Calculated results with some random noise added

β-Ga2O3 (C2/m), N–Mg defect pair (N_O–Mg_Ga); approximate HSE06; E(0/−1) - E_VBM 1.95 eV
monoclinic HfO4Zr (Pc), W–Si defect pair (W_Hf–Si_Hf), an ordered alloy; approximate HSE06; E_CBM - E(+1/0) 1.3 eV
monoclinic HfO2 (P21/c), Mg on Hf's site next to Sc on Hf's site; approximate HSE06 (remark: the host may rearrange around Mg_Hf–Sc_Hf(+1)); E(+1/0) - E_VBM 0.23 eV
sapphire (Al2O3), Ga–C defect pair (Ga_Al–C_O); approximate HSE06; binding energy for C_O′ + Ga_Al× ⇌ (C_O–Ga_Al)′ (positive if bound) 0.67 eV
α-quartz SiO2 (P3221), C on Si's site next to interstitial Na; approximate HSE06 (remark: C_Si–Na_i can rearrange into a lower defect); binding energy for C_Si× + Na_i• ⇌ (C_Si–Na_i)• (positive if bound) 0.77 eV
AlN, diffusion of interstitial Li, +1 charge state; approximate r2SCAN; [0 0 1] migration barrier 1.43 eV
GaN, diffusion of interstitial Mg, +2 charge state; approximate r2SCAN; Em (3D) 2.32 eV
Si, P–B defect pair (P_Si–B_Si); approximate HSE06; binding energy for B_Si′ + P_Si• ⇌ (B_Si–P_Si)× (positive if bound) 0.39 eV
cubic Y2O3 (Ia-3), Ge on Y's site next to interstitial O; approximate HSE06; binding energy for Ge_Y• + O_i× ⇌ (Ge_Y–O_i)• (positive if bound) -0.26 eV
4H-CSi (P6_3mc), vanadium-for-Si substitution paired with a Sc-for-Si substitution; approximate HSE06; E(+1/0) - E_VBM -0.05 eV
tetragonal O3SrTi (I4/mcm), diffusion of interstitial W, tetragonal, +6 charge state; approximate r2SCAN (remark: In r2SCAN a form with the displaced host atom further from the guest, or the host further rearranged, lies up to 0.1 eV below the lowest compact form); Em (3D) 3.67 eV
monoclinic ZrO2 (P21/c), Cl on O's site next to N on O's site; approximate HSE06 (remark: Cl_O–N_O(+5) may not be converged); binding energy for Cl_O• + N_O•••• ⇌ (Cl_O–N_O)••••• (positive if bound) -0.07 eV